Within ML-DFT-HSE06, Sm₂MgS₄ (Fd3̄m, No. 227) is found to have a heat of formation of -2.06 eV atom⁻¹.
Within ML-DFT-r2SCAN, ZrZnIn₂ (P4/mmm, No. 123) is found to have a heat of formation of -0.35 eV atom⁻¹.
K₃La₂AcTe₆ (C2/m, No. 12) was studied in ML-r2SCAN+rVV10, where its heat of formation equals -1.74 eV atom⁻¹.
Within ML-r2SCAN+rVV10, Sb₄Te₇W (C2/m, No. 12) is found to have a heat of formation of -0.03 eV atom⁻¹.
Within ML-DFT-r2SCAN, La2Co3Si3IrPt5 (P-4m2) is found to have a heat of formation of -0.79 eV atom⁻¹.
Within ML-DFT-r2SCAN, Si₈C₇ONH (P3m1, No. 156) is found to have a heat of formation of -0.57 eV atom⁻¹.
TaVB4 (Pbam) was studied in ML-DFT-HSE06, where its heat of formation equals -0.66 eV atom⁻¹.
Within ML-DFT-r2SCAN, P₂Ag₆Ru (P3̄m1, No. 164) is found to have a heat of formation of -0.02 eV atom⁻¹.
Within ML-DFT-r2SCAN, Ba2Y2Te5 (C2/m) is found to have a heat of formation of -1.85 eV atom⁻¹.
Within ML-DFT-r2SCAN, PtNi2Mn (Cmmm) is found to have a heat of formation of -0.32 eV atom⁻¹.
Within ML-DFT-r2SCAN, Mg2Sc16Zn22Fe3 (P1) is found to have a heat of formation of -0.29 eV atom⁻¹.
ScSnP (P3m1, No. 156) was studied in ML-r2SCAN+rVV10, where its heat of formation equals -0.88 eV atom⁻¹.
Sr₆SnGe₂ (Immm, No. 71) was studied in ML-DFT-r2SCAN, where its heat of formation equals -0.61 eV atom⁻¹.
Sr6Ag5 (Immm) was studied in ML-DFT-r2SCAN, where its heat of formation equals -0.19 eV atom⁻¹.
BaCa₃La₃Ni₄Sn (Cmc2₁, No. 36) was studied in ML-DFT-r2SCAN, where its heat of formation equals -0.26 eV atom⁻¹.
Within ML-DFT-r2SCAN, Sr₇Al₆HfO₁₈ (Pc, No. 7) is found to have a heat of formation of -3.32 eV atom⁻¹.